{"compound": "LiDy(SO4)2", "space_group": "C2/m", "method": "ML-r2SCAN+rVV10", "remark": "4f levels left out", "predicted energy band gap [eV]": 6.2}